Approximate values from a learned model for possibly hypothetical materials (not first-principles results).

[ML-HSE06 + SOC] interface of Ga0.125In0.875As with Al0.5In0.5As, pseudomorphic on GaSb(110): estimated band gap Eg of In0.875Ga0.125As = 0.224 eV
[ML-HSE06 + SOC] In0.5Al0.5As0.3125P0.6875/In0.5625Ga0.4375As on InP(001): estimated band gap Eg of In0.5Al0.5As0.3125P0.6875 = 1.82 eV
[ML-HSE06 + SOC] interface of Zn0.375Hg0.625Se with Cd0.375Mg0.625S0.0625Se0.9375, pseudomorphic on InP(110): estimated band gap Eg of Hg0.625Zn0.375Se = 0.549 eV
[ML-HSE06 + SOC] interface of GaSb0.625As0.375 with ZnTe0.375Se0.625, pseudomorphic on GaAs(001): estimated band gap Eg of GaAs0.375Sb0.625 = 0.71 eV